Estimated by a model fitted to DFT

| compound | space group | system | theory | result |
|---|---|---|---|---|
| zinc-blende AlAs | - | defect pair of substitutional Fe on the Al site and a Mn interstitial | ML-estimated HSE06 | pairing energy for Fe_Al^{-1} + Mn_i^{+1} -> (Fe_Al–Mn_i)^{0} (energy cost of separating the pair) 0.96 eV |
| wurtzite GaN | No. 186 | defect pair of substitutional Zr on the Ga site and a N self-interstitial | ML-estimated HSE06 | pairing energy for Zr_Ga^{+1} + N_i^{+1} -> (Zr_Ga–N_i)^{+2} (energy cost of separating the pair) -0.47 eV |
| monoclinic HfO2 | No. 14 | defect pair of substitutional I on the O site and an O self-interstitial | ML-predicted HSE06 | pairing energy for Fermi level in the middle of the gap (energy cost of separating the pair) 1.27 eV |
| theta-Al2O3 | - | defect pair of substitutional S on the O site and substitutional Sb on the Al site | ML-HSE06 | pairing energy for S_O^{+2} + Sb_Al^{+2} -> (S_O–Sb_Al)^{+4} (energy cost of separating the pair) -1.56 eV |
| C | No. 227 | defect pair of a S substitutional and an O interstitial | ML-predicted HSE06 | pairing energy for S_C^{+1} + O_i^{-2} -> (S_C–O_i)^{-1} (energy cost of separating the pair) 4.49 eV |
| anatase TiO2 | - | defect pair of substitutional N on the O site and a F interstitial | ML-HSE06 | pairing energy for neutral defects (energy cost of separating the pair) 1.51 eV |
| 4H-SiC | P63mc | C on Si's site next to Ti on Si's site | ML-HSE06 | pairing energy for C_Si^{0} + Ti_Si^{-1} -> (C_Si–Ti_Si)^{-1} (energy cost of separating the pair) 0.26 eV |
| HfSiO4 | I41/amd | Sb on Hf's site next to Ti on Hf's site | estimated HSE06 | pairing energy for Fermi level at the conduction band minimum (energy cost of separating the pair) -0.87 eV |
| zinc-blende GaAs | F-43m | As on Ga's site next to Na on Ga's site | ML-HSE06 | pairing energy for Fermi level in the middle of the gap (energy cost of separating the pair) 1.12 eV |
| wurtzite AlN | P63mc | Mn on Al's site next to Se on N's site | ML-predicted HSE06 | pairing energy for Mn_Al^{-1} + Se_N^{+1} -> (Mn_Al–Se_N)^{0} (energy cost of separating the pair) 1.08 eV |
| monoclinic ZrO2 | - | defect pair of substitutional Ga on the Zr site and an O self-interstitial | ML-estimated HSE06 | pairing energy for Ga_Zr^{-1} + O_i^{+1} -> (Ga_Zr–O_i)^{0} (energy cost of separating the pair) 0.96 eV |
| β-Ga2O3 | C2/m | Ge on Ga's site next to interstitial Ga | estimated HSE06 | pairing energy for Ge_Ga^{+1} + Ga_i^{+3} -> (Ge_Ga–Ga_i)^{+4} (energy cost of separating the pair) -1.07 eV |
| ordered Hf0.5Zr0.5O2 | No. 7 | defect pair of substitutional Si on the O site and a Na interstitial, ordered mixed crystal | estimated HSE06 | pairing energy for Si_O^{+6} + Na_i^{+1} -> (Si_O–Na_i)^{+7} (energy cost of separating the pair) -0.52 eV |
| beta-Si3N4 | - | defect pair of substitutional S on the N site and a Si vacancy | ML-estimated HSE06 | pairing energy for S_N^{+1} + V_Si^{-2} -> (S_N–V_Si)^{-1} (energy cost of separating the pair) 4.24 eV |
| zinc-blende SiGe | F-43m | Al on Ge's site next to Sn on Ge's site, an ordered alloy | estimated HSE06 | pairing energy for Al_Ge^{-1} + Sn_Ge^{0} -> (Al_Ge–Sn_Ge)^{-1} (energy cost of separating the pair) 0 eV |
| wurtzite BeO | - | defect pair of substitutional Ga on the Be site and a Cr interstitial | ML-HSE06 | pairing energy for Ga_Be^{+1} + Cr_i^{0} -> (Ga_Be–Cr_i)^{+1} (energy cost of separating the pair) 0.94 eV |
| rhombohedral LaAlO3 | - | defect pair of substitutional Si on the La site and substitutional Y on the Al site | estimated HSE06 | pairing energy for Si_La^{-1} + Y_Al^{0} -> (Si_La–Y_Al)^{-1} (energy cost of separating the pair) 0.53 eV |
| zircon-type ZrSiO4 | - | defect pair of a H interstitial and a Na interstitial | estimated HSE06 | pairing energy for H_i^{-1} + Na_i^{+1} -> (H_i–Na_i)^{0} (energy cost of separating the pair) 0.83 eV |
| BN | No. 216 | defect pair of substitutional F on the N site and a Li interstitial | surrogate HSE06 | pairing energy for Fermi level in the middle of the gap (energy cost of separating the pair) -0.48 eV |
| α-quartz GeO2 | No. 152 | defect pair of a Ge vacancy and a Na interstitial | ML-HSE06 | pairing energy for V_Ge^{-1} + Na_i^{+1} -> (V_Ge–Na_i)^{0} (energy cost of separating the pair) 2.32 eV |
| sinoite (Si2N2O) | - | defect pair of substitutional As on the O site and a Be interstitial | ML-estimated HSE06 | pairing energy for As_O^{-1} + Be_i^{+2} -> (As_O–Be_i)^{+1} (energy cost of separating the pair) 2.8 eV |
| α-quartz SiO2 | P3221 | F on O's site next to Na on Si's site | ML-predicted HSE06 | pairing energy for neutral defects (energy cost of separating the pair) 7.05 eV |
| wurtzite ZnO | No. 186 | defect pair of substitutional Mg on the Zn site and substitutional P on the Zn site | ML-HSE06 | pairing energy for Mg_Zn^{0} + P_Zn^{+3} -> (Mg_Zn–P_Zn)^{+3} (energy cost of separating the pair) 0.04 eV |
| diamond cubic Si | No. 227 | defect pair of a Te substitutional and a Fe interstitial | surrogate HSE06 | pairing energy for Fermi level in the middle of the gap (energy cost of separating the pair) -0.02 eV |
| molybdenite (MoS2) | No. 194 | defect pair of a S vacancy and a Fe interstitial | ML-HSE06 | pairing energy for V_S^{-1} + Fe_i^{+1} -> (V_S–Fe_i)^{0} (energy cost of separating the pair) 2.1 eV |
| CuAu-I ordered InGaAs2 | P-4m2 | Ba on In's site next to a vacancy of As, an ordered alloy | ML-predicted HSE06 | pairing energy for Fermi level at the valence band maximum (energy cost of separating the pair) 0.9 eV |
| bixbyite In2O3 | No. 206 | defect pair of substitutional C on the In site and substitutional Si on the In site | estimated HSE06 | pairing energy for Fermi level at the conduction band minimum (energy cost of separating the pair) 0.82 eV |
| romarchite (SnO) | - | defect pair of substitutional I on the O site and substitutional Si on the O site | ML-HSE06 | pairing energy for I_O^{+1} + Si_O^{+4} -> (I_O–Si_O)^{+5} (energy cost of separating the pair) -0.16 eV |
| cubic Y2O3 | Ia-3 | C on Y's site next to Ga on O's site | ML-estimated HSE06 | pairing energy for C_Y^{+1} + Ga_O^{+3} -> (C_Y–Ga_O)^{+4} (energy cost of separating the pair) 2.42 eV |
| tetragonal rutile SnO2 | - | defect pair of substitutional In on the Sn site and substitutional In on the Sn site | ML-predicted HSE06 | pairing energy for In_Sn^{0} + In_Sn^{0} -> (In_Sn–In_Sn)^{0} (energy cost of separating the pair) 0.73 eV |
| cubic Sc2O3 | No. 206 | defect pair of substitutional Na on the Sc site and substitutional P on the Sc site | ML-predicted HSE06 | pairing energy for neutral defects (energy cost of separating the pair) 6.97 eV |
| 2H-WSe2 | - | defect pair of substitutional B on the W site and a W vacancy | ML-estimated HSE06 | pairing energy for neutral defects (energy cost of separating the pair) 1.17 eV |